ML-HSE06 with spin–orbit coupling gives In0.4375Al0.375Ga0.1875As0.375Sb0.625/AlP on Al0.125Ga0.875P(110) (remark: this method failed a lab check) a conduction band offset (AlP relative to In₀.₄₃₇₅Al₀.₃₇₅Ga₀.₁₈₇₅As₀.₃₇₅Sb₀.₆₂₅) of 0.30 eV.

ML-HSE06 with spin–orbit coupling gives a GaP₀.₁₂₅As₀.₈₇₅/Ga₀.₉₃₇₅Al₀.₀₆₂₅As heterostructure, strained to GaAs (001) (remark: this method failed a lab check) a conduction band offset (Al₀.₀₆₂₅Ga₀.₉₃₇₅As relative to GaAs₀.₈₇₅P₀.₁₂₅) of -0.04 eV.

ML-HSE06 with spin–orbit coupling predicts that an In₀.₈₁₂₅Al₀.₁₈₇₅As₀.₅P₀.₅/Al₀.₈₁₂₅In₀.₁₈₇₅As heterostructure, strained to In₀.₉₃₇₅Ga₀.₀₆₂₅P (110) (remark: this method failed a lab check) has a conduction band offset (In₀.₁₈₇₅Al₀.₈₁₂₅As relative to In₀.₈₁₂₅Al₀.₁₈₇₅As₀.₅P₀.₅) of 0.48 eV.

ML-HSE06 with spin–orbit coupling predicts that In0.75Al0.25As0.3125P0.125Sb0.5625/In0.9375Al0.0625As on GaSb(001) (remark: this method failed a lab check) has a conduction band offset (In₀.₉₃₇₅Al₀.₀₆₂₅As relative to In₀.₇₅Al₀.₂₅As₀.₃₁₂₅P₀.₁₂₅Sb₀.₅₆₂₅) of -0.59 eV.

ML-HSE06 with spin–orbit coupling gives an In₀.₅Al₀.₀₆₂₅Ga₀.₄₃₇₅P/MgTe₀.₀₆₂₅S₀.₉₃₇₅ heterostructure, strained to Si₀.₇₅Ge₀.₂₅ (001) (remark: this method failed a lab check) a conduction band offset (MgS₀.₉₃₇₅Te₀.₀₆₂₅ relative to In₀.₅Al₀.₀₆₂₅Ga₀.₄₃₇₅P) of 0.24 eV.

ML-HSE06 with spin–orbit coupling predicts that an InP₀.₅₆₂₅As₀.₄₃₇₅/Al₀.₁₂₅In₀.₈₇₅As heterostructure, strained to GaSb (001) (remark: this method failed a lab check) has a conduction band offset (In₀.₈₇₅Al₀.₁₂₅As relative to InAs₀.₄₃₇₅P₀.₅₆₂₅) of -0.10 eV.

ML-HSE06 with spin–orbit coupling gives a Cd₀.₄₃₇₅Zn₀.₅₆₂₅Se/CdS heterostructure, strained to Zn₀.₆₂₅Cd₀.₃₇₅Se (001) (remark: this method failed a lab check) a conduction band offset (CdS relative to Zn₀.₅₆₂₅Cd₀.₄₃₇₅Se) of -0.28 eV.

ML-HSE06 with spin–orbit coupling gives an In₀.₃₇₅Al₀.₆₂₅P₀.₉₃₇₅Sb₀.₀₆₂₅/Ge heterostructure, strained to GaAs (001) (remark: this method failed a lab check) a conduction band offset (Ge relative to In₀.₃₇₅Al₀.₆₂₅P₀.₉₃₇₅Sb₀.₀₆₂₅) of -0.04 eV.

ML-HSE06 with spin–orbit coupling predicts that an InP₀.₄₃₇₅As₀.₅₆₂₅/AlSb heterostructure, strained to In₀.₁₈₇₅Al₀.₈₁₂₅Sb (001) (remark: this method failed a lab check) has a conduction band offset (AlSb relative to InAs₀.₅₆₂₅P₀.₄₃₇₅) of 1.26 eV.

ML-HSE06 with spin–orbit coupling gives Sn0.28125Ge0.71875/Hg0.125Zn0.5625Cd0.1875Mg0.125Se on Si(110) (remark: this method failed a lab check) a conduction band offset (Hg₀.₁₂₅Zn₀.₅₆₂₅Cd₀.₁₈₇₅Mg₀.₁₂₅Se relative to Sn₀.₂₈₁₂₅Ge₀.₇₁₈₇₅) of 0.12 eV.

ML-HSE06 with spin–orbit coupling gives a Ga₀.₁₂₅Al₀.₈₇₅Sb/Ga₀.₃₇₅Al₀.₆₂₅Sb heterostructure, strained to InP (110) (remark: this method failed a lab check) a conduction band offset (Al₀.₆₂₅Ga₀.₃₇₅Sb relative to Al₀.₈₇₅Ga₀.₁₂₅Sb) of 0.05 eV.

ML-HSE06 with spin–orbit coupling predicts that an AlP/AlP₀.₂₅As₀.₇₅ heterostructure, strained to GaP (001) (remark: this method failed a lab check) has a conduction band offset (AlAs₀.₇₅P₀.₂₅ relative to AlP) of 0.07 eV.